ML-r²SCAN predicts that Ca7HgO8 (space group No. 225) (at 300 K) has a lattice thermal conductivity κ_pure of isotopically pure material of 5.8 W/m-K.
ML-r2SCAN+rVV10 predicts that WMoO2S2 (space group No. 187) (temperature: 300) has an average lattice thermal conductivity κL at 300 K without isotope scattering (Boltzmann transport equation, r2SCAN) of 125 W/m-K.
ML-r2SCAN+rVV10 gives skinnerite (Cu3SbS3) an average lattice thermal conductivity κL at 300 K without isotope scattering (Boltzmann transport equation, r2SCAN) of 0.95 W/m-K.
ML-r²SCAN gives KY(TeO3)2 (space group No. 62) an average lattice thermal conductivity κL at 300 K without isotope scattering (Boltzmann transport equation, r2SCAN) of 1.02 W/m-K.